Pm-3m FeCo(110) on Pnnm RuSb2(010); ML-r²SCAN+rVV10 with HSE06 band edges (remark: this method failed a lab check); barrier height ΦBn -0.1 eV
La3TaO7 in Cmmm, neutral O vacancy, O-rich; ML-r²SCANh; ΔEf 6.4 eV
tetragonal MgSiB2 in #131; ML-r²SCAN; K0 127 GPa
rhombohedral U3CaCs3S8 in #166; ML-HSE06; predicted band gap 1.0 eV
Zr5Pb3 in contact with Si(111); ML-r²SCAN; interfacial energy per unit area (γ_int) -0.1 J/m²
Bi3ScCr2O12 in I422; ML-r²SCAN; electron effective mass m* 2.6 m₀
monoclinic ZrV2 in #12; ML-r²SCAN; Drude plasma energy ħΩ_p 2.4 eV
InxGa1−xN (x = 0.0625)/In0.125Al0.375Ga0.5N interface on a (0001) AlN substrate; ML-HSE06+SOC (remark: this method failed a lab check); valence band offset ΔEv (positive if lower in In0.125Al0.375Ga0.5N) 0.2 eV